Predictions of a model fitted to DFT for known or invented materials

The (10-1) surface of monoclinic Cr1 Pt3 Te8 (C2/m) was studied in ML-RPBE, where its CO adsorption energy (RPBE) equals -0.37 eV.
The (0001) surface of MgAl2Si2 (P-3m1) was studied in an ML model of the study of adsorption in HSE06+D4 (starting from r2SCAN+rVV10's structures), where its HSE06+D4 adsorption energy of sulfur equals -1.22 eV.
Within ML-RPBE, the (100) surface of tetragonal Ca1 Ge2 Pd4 (P4₂/mnm) is found to have a RPBE ΔE_ads(*Cl) of -1.87 eV.
The (001) surface of tetragonal In2 Nb1 V1 (P4/mmm) was studied in ML-RPBE, where its RPBE ΔE_ads(*H) equals 0.03 eV.
The (110) surface of tetragonal C1 La2 S1 (P4/mmm) was studied in an ML model of the study of adsorption in HSE06 (starting from r2SCAN+rVV10's structures), where its Ead of S using HSE06 equals -2.20 eV.
Within an ML model of the study of adsorption in HSE06+D4 (starting from r2SCAN+rVV10's structures), the (001) surface of ScNb11C6 (C2/m) is found to have a HSE06+D4 adsorption energy of hydrogen of -1.45 eV.
Within an ML model of the study of adsorption in HSE06+D4 (starting from r2SCAN+rVV10's structures), the (01-12) surface of rhombohedral Rh9 Sr1 Y2 (R-3m) is found to have a ΔE_ads(CO) at the HSE06-D4 level of -2.93 eV.
Within an ML model of the study of adsorption in HSE06 (starting from r2SCAN's structures), the (210) surface of Y8Zn6B3Mo3Rh5 (Pnma) is found to have an Ead of H using HSE06 of -1.06 eV.
The (110) surface of cubic Ac2 Mo1 Sb1 (Fm-3m) was studied in ML-r2SCAN meta-GGA, where its Ead of H using r²SCAN equals -0.90 eV.
The (0001) surface of rhombohedral Ag1 Mg3 (R-3m) was studied in an ML model of the study of adsorption in HSE06 (starting from r2SCAN's structures), where its Ead of H using HSE06 equals -0.15 eV.
Within ML-RPBE, the (001) surface of Ac2O (P4/mmm) is found to have a RPBE ΔE_ads(*N) of -1.89 eV.
Within ML-RPBE, the (010) surface of orthorhombic Mn4 Ni3 O10 (Cmce) is found to have a RPBE ΔE_ads(*Cl) of -0.18 eV.